Rough figures, taken from calculations and perturbed at random

Task: estimate the approximate HSE06 hybrid DFT result for the germanium-vacancy pair (Ge_Si–Va_N) in β-trisilicon tetranitride (P63/m).
Answer: transition level below conduction band (+3/+1) 5.85 eV

Q: What does approximate HSE06 hybrid DFT give for the titanium-yttrium pair (Ti_Hf–Y_Hf) in hafnium zirconate (HfZrO4) (Pc) (ordered mixed crystal) (remark: the host may rearrange around Ti_Hf–Y_Hf(+1))?
A: The transition level above valence band (+1/0) is 0.32 eV.

Q: What does approximate HSE06 hybrid DFT give for an oxygen–silicon divacancy (Va_O–Va_Si) in low quartz (silicon(IV) oxide) (remark: v_O–v_Si(-2) may not be converged; v_O–v_Si(-4) may not be converged)?
A: The transition level above valence band (-2/-4) is 7.74 eV.

Task: estimate the approximate HSE06 hybrid DFT result for the phosphorus-phosphorus pair (P_C–P_Si) in 4H-carborundum.
Answer: transition level below conduction band (+2/0) 0.98 eV

Task: estimate the approximate HSE06 hybrid DFT result for the titanium-yttrium pair (Ti_Hf–Y_Hf) in hafnium(IV) silicate (HfSiO4) (I41/amd).
Answer: transition level above valence band (-2/-3) 6.91 eV

Task: estimate the approximate HSE06 hybrid DFT result for Zn on Al's site next to Zr on Al's site in wurtzite AlN (P63mc).
Answer: binding energy (positive if they attract) (between neutral defects) 4.97 eV

Q: What does approximate HSE06 hybrid DFT give for the germanium-tellurium pair (Ge_Si–Te_Si) in elemental silicon-I?
A: The binding energy (positive if they attract) (Ge_Si(0) + Te_Si(+2) → Ge_Si–Te_Si(+2)) is -0.03 eV.

Task: estimate the approximate HSE06 hybrid DFT result for potassium diffusing interstitially in hexagonal boron nitride (q=+1).
Answer: migration barrier (within the (0 0 1) plane) 0.19 eV

Q: What does approximate HSE06 hybrid DFT give for C on O's site next to Y on Hf's site in monoclinic HfO2 (P21/c)?
A: The binding energy (positive if they attract) (C_O(+3) + Y_Hf(-1) → C_O–Y_Hf(+2)) is 1.01 eV.

Q: What does approximate HSE06 hybrid DFT give for the germanium-vacancy pair (Ge_Y–Va_Y) in bixbyite yttrium sesquioxide (remark: the host may rearrange around Ge_Y–v_Y(+1))?
A: The binding energy (positive if they attract) (Ge_Y(+1) + v_Y(0) → Ge_Y–v_Y(+1)) is 1.43 eV.

Task: estimate the approximate HSE06 hybrid DFT result for Al on C's site next to As on C's site in C (Fd-3m).
Answer: binding energy (positive if they attract) (Al_C(0) + As_C(+1) → Al_C–As_C(+1)) -0.76 eV

Q: What does approximate HSE06 hybrid DFT give for the sulfur-vacancy pair (S_As–Va_Ga) in cubic gallium monoarsenide?
A: The transition level above valence band (0/-1) is -0.02 eV.

Q: What does approximate HSE06 hybrid DFT give for the arsenic-nitrogen pair (As_Ge–N_O) in rutile germanium(IV) oxide (remark: As_Ge–N_O(+6) may not be converged; As_Ge–N_O(+4) has rearranged away from the named sites; As_Ge–N_O(+4) may not be converged; the host may rearrange around As_Ge–N_O(+6))?
A: The transition level below conduction band (+6/+4) is 3.17 eV.

Task: estimate the approximate r2SCAN meta-GGA result for lanthanum diffusing interstitially in θ-aluminum(III) oxide (q=+3).
Answer: migration barrier (along [0 1 0]) 1.74 eV

Q: What does approximate HSE06 hybrid DFT give for the zirconium-oxygen pair (Zr_La–O_i) in hexagonal lanthanum sesquioxide (remark: a level of Zr_La(0) may be missing)?
A: The binding energy (positive if they attract) (between neutral defects) is 2.5 eV.

Q: What does approximate HSE06 hybrid DFT give for the zinc-hydrogen pair (Zn_Ga–H_i) in monoclinic gallium sesquioxide?
A: The binding energy (positive if they attract) (Zn_Ga(0) + H_i(+1) → Zn_Ga–H_i(+1)) is 0.23 eV.

Task: estimate the approximate HSE06 hybrid DFT result for the lithium-sulfur pair (Li_Ga–S_N) in wurtzite gallium mononitride (P63mc).
Answer: binding energy (positive if they attract) (Fermi level at the valence band's top) 0.97 eV

Task: estimate the approximate r2SCAN meta-GGA result for Ge migration by the interstitial mechanism in InGaZnO4 (P2/m) (ordered crystalline, charge +2).
Answer: migration barrier (along [0 1 0]) 1.43 eV

Q: What does approximate r2SCAN meta-GGA give for H migration by the interstitial mechanism in SnO (P4/nmm) (tetragonal, charge +1)?
A: The migration barrier (within the (0 0 1) plane) is 0.1 eV.

Task: estimate the approximate HSE06 hybrid DFT result for Ca migration by the vacancy mechanism in CdTe (F-43m) (zinc-blende, on Cd's site, paired with a vacancy of Cd, charge -2).
Answer: migration barrier (in all three dimensions) 0.71 eV

Task: estimate the approximate HSE06 hybrid DFT result for the indium-vacancy pair (In_Zn–Va_Zn) in B4 zinc monoxide.
Answer: transition level above valence band (0/-1) 0.61 eV

Q: What does approximate HSE06 hybrid DFT give for the nitrogen-vacancy pair (N_O–Va_O) in monoclinic zirconium(IV) oxide?
A: The transition level above valence band (+4/+1) is 1.89 eV.